Machine-learning estimates, not calculations

Calculations on orthorhombic BaTiO₃(010) on a cubic NaCl(100) substrate with surrogate r²SCAN+rVV10 yield a work of separation per unit area of 0.51 J/m2.